NaAl2O2(PO4) [C2/c] was studied in ML-r2SCAN, where its G-modulus equals 37 GPa.